Surrogate-model predictions

When a defect pair of a substitutional germanium impurity at the lanthanum site and a substitutional nitrogen impurity at the oxygen site in rhombohedral LAO is calculated with ML-predicted DFT-HSE06, the binding energy (positive if they attract) (Ge_La(+1) + N_O(+4) → Ge_La–N_O(+5)) is 0.86 eV.
When a defect pair of a substitutional niobium impurity at the hafnium site and an interstitial lithium atom in m-hafnia is calculated with ML-DFT-HSE06, the binding energy (positive if they attract) (Fermi level at the host's own trapped hole's level) is -0.09 eV.
We ran ML-estimated DFT-HSE06 on a defect pair of a substitutional scandium impurity at the silicon site and a silicon-on-hafnium antisite defect in zircon-type hafnium orthosilicate and found that its binding energy (positive if they attract) (Sc_Si(-1) + Si_Hf(-2) → Sc_Si–Si_Hf(-3)) is -0.07 eV.
When a defect pair of a substitutional tungsten impurity at the silicon site and an interstitial sodium atom in zircon (ZrSiO4) is calculated with surrogate DFT-HSE06, the binding energy (positive if they attract) (W_Si(-2) + Na_i(+1) → W_Si–Na_i(-1)) is 1.56 eV.
When a defect pair of a substitutional carbon impurity at the gallium site and a substitutional sulfur impurity at the oxygen site in monoclinic gallium(III) oxide is calculated with ML-predicted DFT-HSE06, the binding energy (positive if they attract) (between neutral defects) is 1.08 eV.
When a defect pair of a substitutional phosphorus impurity at the zinc site and an interstitial nitrogen atom in B4 zinc(II) oxide is calculated with ML-estimated DFT-HSE06, the binding energy (positive if they attract) (P_Zn(+1) + N_i(-1) → P_Zn–N_i(0)) is 1.83 eV.
When Li on Ga's site next to Sr on Ga's site in wurtzite GaN (P63mc) is calculated with ML-predicted DFT-HSE06, the binding energy (positive if they attract) (between neutral defects) is 1.83 eV.
When a defect pair of an arsenic-on-boron antisite defect and a substitutional calcium impurity at the boron site in cubic boron arsenide (F-43m) is calculated with ML-predicted DFT-HSE06, the binding energy (positive if they attract) (between neutral defects) is 1.32 eV.
When a defect pair of a substitutional oxygen impurity at the silicon site and a substitutional titanium impurity at the silicon site in 4H-silicon carbide is calculated with ML-estimated DFT-HSE06, the binding energy (positive if they attract) (O_Si(-1) + Ti_Si(0) → O_Si–Ti_Si(-1)) is 0.94 eV.
When Ti on Zr's site next to Zn on Hf's site in HfZrO4 (Pc) (an ordered alloy) is calculated with estimated DFT-HSE06, the binding energy (positive if they attract) (Ti_Zr(-1) + Zn_Hf(-2) → Ti_Zr–Zn_Hf(-3)) is -0.12 eV.
We ran ML-estimated DFT-HSE06 on Ba on Al's site next to F on O's site in α-Al2O3 (R-3c) and found that its binding energy (positive if they attract) (Ba_Al(0) + F_O(+1) → Ba_Al–F_O(+1)) is 0.87 eV.
We ran ML-predicted DFT-HSE06 on Ti on Mo's site next to interstitial F in 2H-MoS2 (P63/mmc) and found that its binding energy (positive if they attract) (Ti_Mo(-1) + F_i(-1) → Ti_Mo–F_i(-2)) is -0.13 eV.